Approximate values from a learned model for known or invented materials (not calculations).

ML-DFT (r2SCAN) run on LiHTiO3 [P2_1/m] finished: average electron effective mass = 3.6 m_0
ML-DFT (r2SCAN) run on NaLa(CN2)2 [P2_1/m] finished: average electron effective mass = 1.91 m_0
ML-DFT (r2SCAN) run on HfTiSb2As2O14 [P-1] finished: average electron effective mass = 1.31 m_0
ML-r²SCAN+rVV10 run on La3AgSnS7 [Ama2] finished: average electron effective mass = 1.46 m_0
ML-HSE06 with spin-orbit coupling where it matters, over all directions run on LiScGeS4 [Cmcm], carriers: electrons finished: average electron effective mass = 0.59 m_0
ML-r²SCAN+rVV10 run on Y3Ag3ZrS8 [R-3] finished: average electron effective mass = 1.35 m_0
ML-r²SCAN+rVV10 run on Sn6H14Ta2O9 [C2/c] finished: average electron effective mass = 1.81 m_0
ML-r²SCAN+rVV10 run on C16H12Cl2O2 [P-1] finished: average electron effective mass = 5.1 m_0